Estimated by a model fitted to DFT

I41/a BaWO4(001) on P21/m HfSe3(001) was studied in ML-r2SCAN+rVV10, where its ideal work of separation equals 0.3 J/m².